crystal & symmetry & case & theory & remark & result \\
\hline
Ti3Tl12GeO14 & C2/c & at 300 K & ML-r2SCAN meta-GGA & - & κ_lat without phonon-isotope scattering 0.57 W/(m·K) \\
monoclinic Hf1 O4 Pt1 & No. 13 & - & ML-r2SCAN meta-GGA & - & bulk elastic modulus 221 GPa \\
P63/mmc VP(10-10) on Pm-3m LaAlO3(100), fit 2 & - & - & ML-r2SCAN+rVV10 with HSE06 band edges & this method failed a lab check & n-type Schottky barrier height 1.28 eV \\
tetragonal Cu3 Te1 & No. 139 & (0 0 1)-oriented surface & ML-r2SCAN meta-GGA & - & electron work function 4.44 eV \\
Ag2SiS3 & P-1 & (101) surface & ML-r2SCAN meta-GGA & - & VBM depth below vacuum 5.81 eV \\
Na2Ca3PaSe6 & C2/m & - & ML-HSE06 hybrid DFT & - & estimated band gap E_g 2.38 eV \\
rhombohedral H3 K9 O12 Sc4 & No. 148 & - & ML-r2SCAN meta-GGA & - & valence-band hole effective mass 19.1 m_e \\
orthorhombic Ir1 Ni1 Si2 & No. 26 & - & ML-r2SCAN meta-GGA & - & bulk elastic modulus 205 GPa \\
orthorhombic In1 La2 Sb1 & No. 63 & - & ML-r2SCAN meta-GGA & - & bulk elastic modulus 50.9 GPa \\
orthorhombic C6 Cu2 La3 Mn1 & No. 38 & (3 1 1)-oriented surface & ML-r2SCAN meta-GGA & - & surface energy per unit area 1.17 J/m^2 \\
Ge0.44Te0.29Se0.27 glass & - & - & ML-r2SCAN+rVV10 & a learned potential made the glass & ΔE_f -0.04 eV/atom \\
tetragonal F7 Na3 Ni2 & No. 139 & - & ML-r2SCAN+U and HSE06 & - & ε(0) 8.2 \\